Machine-learning estimates, not calculations

compound, theory, remark, result
tetragonal TiAl(001)/tetragonal AgGaSe2(110), estimated r2SCAN+rVV10, this method failed a lab check: work of separation, work of separation per unit area 3.04 J/m^2
rhombohedral LaAlO3(10-14)/orthorhombic BiVO4(010), estimated r2SCAN+rVV10, -, work of separation per unit area 1.04 J/m^2
L12 ThRh3(100)/rock-salt MgO(100), estimated r2SCAN+rVV10, this method failed a lab check: work of separation, work of separation per unit area 1.76 J/m^2
monoclinic Nb6C5(11-1)/trigonal BeF2(10-10), estimated r2SCAN+rVV10, this method failed a lab check: work of separation, work of separation per unit area 1.4 J/m^2
P6/mmm YB2(10-11) on P41212 Ti5Si4(001), estimated r2SCAN+rVV10, -, work of separation per unit area 3.74 J/m^2
P4/nmm TaMoN(001) on I-42m Ag2BaGeS4(001), estimated r2SCAN+rVV10, this method failed a lab check: work of separation, work of separation per unit area 0.97 J/m^2
P-3m1 TiTe2(0001) on P63/mmc Pt2B(0001), estimated r2SCAN+rVV10, -, work of separation per unit area 1.45 J/m^2
rhombohedral BaTiO3(11-20)/orthorhombic Sb2S3(100), estimated r2SCAN+rVV10, -, work of separation per unit area 0.55 J/m^2
Fm-3m Al(111) on P63/mmc MgMoN2(0001), estimated r2SCAN+rVV10, this method failed a lab check: work of separation, work of separation per unit area 1.55 J/m^2
I41/amd SrCu2O2(100) on Cm AlGa3N4(010) [wurtzite (11-20)], estimated r2SCAN+rVV10, -, work of separation per unit area 2.09 J/m^2
I-42m Cu2ZnSiTe4(110) on Fd-3m Ge(110), estimated r2SCAN+rVV10, -, work of separation per unit area 1.08 J/m^2
hexagonal Ru(10-10)/cubic Sr3SnO(110), estimated r2SCAN+rVV10, -, work of separation per unit area 2.02 J/m^2
film of Pt3Sn(111) on rutile-type TiO2(100), estimated r2SCAN+rVV10, this method failed a lab check: a work of adhesion's change between two substrates, interface separation energy 0.55 J/m^2
orthorhombic InOF(101)/monoclinic SrBi2O4(100), estimated r2SCAN+rVV10, -, work of separation per unit area 0.49 J/m^2
cubic V3Sn(100)/NaCl-type HoS(100), estimated r2SCAN+rVV10, -, work of separation per unit area 1.93 J/m^2
film of CuZn(110) on CaMoO4(001), estimated r2SCAN+rVV10, this method failed a lab check: a work of adhesion's change between two substrates, interface separation energy 0.49 J/m^2